crystal	space group	theory	result
RbSbS2	C2/c	ML-DFT (r2SCAN)	ε_elec from r2SCAN 4.9
TiO2-terminated barium titanate (001)–nickel monoaluminide (110) interface	-	ML-r2SCAN+rVV10 with HSE06 band edges	Ec − EF at the interface 0.0 eV
lanthanum magnesium rhodium arsenide (La2MgRh4As3)	No. 115	ML-DFT (r2SCAN)	estimated Eg 0.0 eV
Er3MgHg4	Im-3m	ML-DFT (r2SCAN)	ΔEf -0.5 eV/atom